* CaSO4 [I41/a], Ni on Ca's site: ML-r2SCAN with HSE06 band edges (remark: further charges may be stable) (0/-) charge transition level above the VBM 4.57 eV
* LaCeCd2As2O2 [P4mm, tetragonal], lithium substitutional on cadmium: ML-HSE06 (remark: further charges may be stable) (0/-) charge transition level above the VBM 0.16 eV
* barium fluorogermanate [R-3m, rhombohedral], oxygen substitutional on fluorine: ML-HSE06 (remark: further charges may be stable) (0/-) charge transition level above the VBM 4.26 eV
* Ag2MoO4 [Pnnm], Ag vacancy: ML-r2SCAN with HSE06 band edges (remark: further charges may be stable) (0/-) charge transition level above the VBM 0.55 eV
* PdInSe [Pnna, orthorhombic], indium-site vacancy: ML-HSE06 (remark: further charges may be stable) (0/-) charge transition level above the VBM 0.22 eV
* Sc2SbTe3 [Cm, monoclinic], nitrogen substitutional on tellurium: ML-r2SCAN with HSE06 band edges (remark: further charges may be stable) (0/-) charge transition level above the VBM 0.01 eV
* BaLuCuS3 [Cmcm, orthorhombic], barium-site vacancy: ML-DD-RSH-CAM (remark: further charges may be stable) (0/-) charge transition level above the VBM 0.28 eV
* MgCdTeSe [R3m, rhombohedral], aluminum substitutional on tellurium: ML-HSE06 (remark: further charges may be stable) (0/-) charge transition level above the VBM 1.15 eV
* YScSe3 [C2/m, monoclinic], zirconium substitutional on scandium: ML-HSE06 (remark: further charges may be stable) (0/-) charge transition level above the VBM 1.67 eV
* RbLaTeSe [R3m, rhombohedral], titanium substitutional on tellurium: ML-r2SCAN+rVV10 with HSE06 band edges (remark: further charges may be stable) (0/-) charge transition level above the VBM 1.81 eV
* lanthanum diarsenide [P21/c, monoclinic], silicon substitutional on arsenic: ML-DD-RSH-CAM (remark: further charges may be stable) (0/-) charge transition level above the VBM 0.11 eV
* Cu2CdGeTe2Se2 [Fmm2, orthorhombic], lithium substitutional on cadmium: ML-r2SCAN+rVV10 with HSE06 band edges (remark: further charges may be stable) (0/-) charge transition level above the VBM 0.03 eV